Estimates, from a fitted model

For each compound: ML-estimated hardness [GPa]; ML-estimated melting point T_m [kelvin]; ML-estimated Debye temperature [K]
Co0.3Ni1.7Zn11: 4.19 953 352
ScGe4: 3.23 1027 369
CuAlZr: 7.3 1508 381
SrSm0.7Ho0.3CuS3: 2.88 1557 286
Bi11IO16: 2.87 1150 212
S0.94Ni2.06: 3.10 1199 364
CoMn8: 5.4 1431 430
TaHfTiVNb: 4.02 1777 224